Compound & Theory & Remark & Valence band discontinuity ΔE_v (positive if higher in the film) [eV] \\
\hline
R3m InGaZnO4(11-20) on Fm-3m CaF2(110) & ML-r²SCAN+rVV10 with HSE06 band edges & - & 2.83 \\
monoclinic GdTaO4 (010)/monoclinic BiVO4 (110) interface & ML-r²SCAN+rVV10 with HSE06 band edges & 4f levels left out & -1.18 \\
trigonal MgCl2 (0001)/cubic Si (111) interface, lattice match 2 & ML-r²SCAN+rVV10 with HSE06 band edges & - & -3.90 \\
Fm-3m LiF(100) on Amm2 La4O4Se3(110) & ML-r²SCAN+rVV10 with HSE06 band edges & - & -4.86 \\